Q: What does ML-r2SCAN shifted to the HSE06 gap give for PbCu2S2 [Pm]?
A: The ideal solar conversion efficiency of a 0.5 micron thick PV cell without phonon-assisted absorption is 22 %.

Q: What does ML-r2SCAN+rVV10 shifted to the HSE06 gap give for PbCaK2O4 [P2/c]?
A: The ideal solar conversion efficiency of a 0.5 micron thick PV cell without phonon-assisted absorption is 3 %.

Task: estimate the ML-r2SCAN shifted to the HSE06 gap result for Ta4Ge6TeSe12 [P-1].
Answer: ideal solar conversion efficiency of a 0.5 micron thick PV cell without phonon-assisted absorption 20 %

Task: estimate the ML-r2SCAN+rVV10 shifted to the HSE06 gap result for AlY3Se6 [Cmc21].
Answer: ideal solar conversion efficiency of a 0.5 micron thick PV cell without phonon-assisted absorption 6 %

Task: estimate the ML-r2SCAN shifted to the HSE06 gap result for Ni15Fe3Ge2Se4O24 [P-4m2].
Answer: ideal solar conversion efficiency of a 0.5 micron thick PV cell without phonon-assisted absorption 17 %

Task: estimate the ML-r2SCAN shifted to the HSE06 gap result for CeSrK2O4 [P-1].
Answer: ideal solar conversion efficiency of a 0.5 micron thick PV cell without phonon-assisted absorption 0 %

Task: estimate the ML-r2SCAN+rVV10 shifted to the HSE06 gap result for CuCsAsBr6 [C2].
Answer: ideal solar conversion efficiency of a 0.5 micron thick PV cell without phonon-assisted absorption 20 %

Task: estimate the ML-r2SCAN shifted to the HSE06 gap+SOC result for PdAg6TiF14 [C2].
Answer: ideal solar conversion efficiency of a 0.5 micron thick PV cell without phonon-assisted absorption 28 %

Task: estimate the ML-r2SCAN shifted to the HSE06 gap result for YGd3O7 [P-1].
Answer: ideal solar conversion efficiency of a 0.5 micron thick PV cell without phonon-assisted absorption 0 %

Q: What does ML-r2SCAN shifted to the HSE06 gap give for Ti2Li6Te7 [P-1]?
A: The ideal solar conversion efficiency of a 0.5 micron thick PV cell without phonon-assisted absorption is 28 %.

Q: What does ML-r2SCAN+rVV10 shifted to the HSE06 gap give for C14H30CuN8O2W2 [P-1]?
A: The ideal solar conversion efficiency of a 0.5 micron thick PV cell without phonon-assisted absorption is 1 %.

Q: What does ML-r2SCAN+rVV10 shifted to the HSE06 gap give for C10H18Cl3EuBr2O5 [P-1]?
A: The ideal solar conversion efficiency of a 0.5 micron thick PV cell without phonon-assisted absorption is 21 %.